| Crystal | Symmetry | Case | Theory | Remark | Result |
|---|---|---|---|---|---|
| hexagonal Al<sub>3</sub>KSnS<sub>7</sub> | P6<sub>3</sub> | - | ML-r2SCAN | - | shear modulus G 18.7 GPa |
| PtTe/1L-ZrS<sub>2</sub> contact | - | - | ML-r2SCAN+rVV10 | - | work per unit area to rigidly separate the interface 0.29 J/m2 |
| amorphous SiO2/HfO2 with an oxide layer of Sc | - | - | ML-r2SCAN | a learned potential made the glass; this method failed a lab check; the HfO2 is largely crystalline | shift in threshold voltage -0.118 V |
| Hf2Sc6Cu3PdRh3 | Cm | - | ML-r2SCAN | - | estimated band-gap energy 0.00 eV |
| orthorhombic Li<sub>2</sub>MnF<sub>4</sub> | Pnma | - | ML-HSE06 | - | electronic dielectric constant 2.11 |
| AuCu3 on Si(001) | - | - | ML-r2SCAN | - | interfacial energy 0.76 J/m2 |
| monoclinic BaCaZn<sub>4</sub>Sb<sub>4</sub> | Cc | - | ML-r2SCAN | - | incompressibility 45.6 GPa |
| trigonal Zr<sub>15</sub>Nb<sub>6</sub>Pb<sub>6</sub>C<sub>2</sub>N<sub>14</sub> | P-3m1 | - | ML-r2SCAN | - | estimated band-gap energy 0.00 eV |
| monoclinic La<sub>3</sub>Al<sub>2</sub>VO<sub>9</sub> | C2/m | - | ML-r2SCAN | without LO-TO splitting | top zone-centre optical mode 787 cm⁻¹ |
| tetragonal CsBeSb | I4/mmm | - | ML-r2SCAN+rVV10 | - | m<sub>h</sub>* 0.54 m_e |
| Im-3m W(110) on top of Fm-3m PtIn<sub>2</sub>(110) | - | - | ML-r2SCAN+rVV10 | this method failed a lab check | work per unit area to separate the interface into two free surfaces 3.18 J/m2 |
| triclinic Li<sub>5</sub>Al<sub>5</sub>B<sub>28</sub>C<sub>3</sub> | P-1 | - | ML-r2SCAN | - | estimated band-gap energy 0.84 eV |
| L21 Ni<sub>2</sub>TaAl | - | - | ML-r2SCAN | - | plasma energy ħω_p (r2SCAN) 4.18 eV |
| RbMnF3 | Pm-3m | - | ML-r2SCAN+U and HSE06 | - | electronic dielectric constant 2.23 |
| triclinic B<sub>5</sub>H<sub>5</sub>N<sub>9</sub> | P-1 | - | ML-r2SCAN+rVV10 | - | m<sub>h</sub>* 4.8 m_e |
| InGaP (50% In)/AlGaAs (6.25% Al) heterojunction, strained to GaAs (001) | - | - | ML-HSE06 + SOC | this method failed a lab check | conduction band discontinuity ΔE<sub>c</sub> (positive if higher in the second layer) -0.14 eV |
| Al2PaBr6 | P21/c | - | ML-r2SCAN+rVV10 | - | electron band mass 28 m_e |
| triclinic Ba(PF<sub>6</sub>)F(001) surface | P-1 | from the bulk band edges | ML-r2SCAN | - | ionization potential 8.97 eV |
| orthorhombic MgZn<sub>3</sub>In<sub>8</sub>Se<sub>12</sub> | Fdd2 | Zn<sub>i</sub> diffusion, ion charge: 3, path: the easiest | ML-r2SCAN on a learned potential's paths | - | migration barrier 0.70 eV |
| Os(0001) bonded to scheelite-structured LiYF<sub>4</sub>(101) | - | - | ML-r2SCAN+rVV10 | this method failed a lab check | reversible work per unit area to separate the interface into two free surfaces 0.53 J/m2 |
| amorphous Ge<sub>39</sub>In<sub>4</sub>S<sub>11</sub>Se<sub>46</sub> | - | - | ML-r2SCAN with HSE06's shift | a learned potential made the glass; this method failed a lab check | estimated Tauc bandgap E<sub>g</sub> 1.16 eV |
| orthorhombic InAg<sub>5</sub>Ga<sub>7</sub> | Imm2 | - | ML-r2SCAN | - | plasma frequency 5.42 eV |
| triclinic NbMoAs<sub>2</sub>S<sub>4</sub> | P-1 | - | ML-PBEsol | - | electron-phonon resistivity at 300 K 61 μΩ·cm |
| CoSi on AlP(001) | - | - | ML-r2SCAN | - | interfacial energy 1.87 J/m2 |